Machine-learning estimates for real and hypothetical materials (not first-principles results):

ML-DFT-r2SCAN gives Mo3NiPtO (P213) an imaginary permittivity ε″ at 633 nm of 38.7.